{"compound": "Ni8Cu21Ga2Al6B14", "space_group": "C2/m", "method": "ML-r²SCAN", "spectral width of the indefinite-permittivity range [eV]": 0.000}
{"compound": "TaRhAs", "space_group": "Pnma", "method": "ML-r²SCAN", "spectral width of the indefinite-permittivity range [eV]": 0.000}
{"compound": "ordered SrPt2Sn1.5Ge0.5", "space_group": "P-4m2", "method": "ML-r²SCAN", "spectral width of the indefinite-permittivity range [eV]": 0.000}
{"compound": "Sn3Al3Mg4", "space_group": "Cmce", "method": "ML-r²SCAN", "spectral width of the indefinite-permittivity range [eV]": 0.000}
{"compound": "Rh6Y12SeN2O3", "space_group": "P63/mmc", "method": "ML-r²SCAN", "spectral width of the indefinite-permittivity range [eV]": 0.000}
{"compound": "MoSc", "space_group": "Imma", "method": "ML-r²SCAN", "spectral width of the indefinite-permittivity range [eV]": 0.000}
{"compound": "Y5Sn2Si2", "space_group": "Cmce", "method": "ML-r²SCAN", "spectral width of the indefinite-permittivity range [eV]": 0.000}
{"compound": "Ti36AgTe35", "space_group": "P-6m2", "method": "ML-r²SCAN", "spectral width of the indefinite-permittivity range [eV]": 0.000}
{"compound": "IrNi8Co3Se24", "space_group": "I4mm", "method": "ML-r2SCAN+rVV10", "spectral width of the indefinite-permittivity range [eV]": 0.000}
{"compound": "CuNi4Y2P3", "space_group": "P-4m2", "method": "ML-r²SCAN", "spectral width of the indefinite-permittivity range [eV]": 0.000}
{"compound": "PtAgSi2", "space_group": "Cmcm", "method": "ML-r²SCAN", "spectral width of the indefinite-permittivity range [eV]": 0.000}
{"compound": "Al4ZrMg3", "space_group": "P4/mmm", "method": "ML-r²SCAN", "spectral width of the indefinite-permittivity range [eV]": 0.000}
{"compound": "MoPt9Sn2", "space_group": "P4/mmm", "method": "ML-r²SCAN", "spectral width of the indefinite-permittivity range [eV]": 0.000}
{"compound": "Mn6C2ON3", "space_group": "C2/m", "method": "ML-r²SCAN", "spectral width of the indefinite-permittivity range [eV]": 0.000}
{"compound": "Ba2La4ScGaFeBi", "space_group": "Cm", "method": "ML-r2SCAN+rVV10", "spectral width of the indefinite-permittivity range [eV]": 0.000}
{"compound": "Au5Rh14Pd11Cu7Ba7", "space_group": "Pm", "method": "ML-r²SCAN", "spectral width of the indefinite-permittivity range [eV]": 0.000}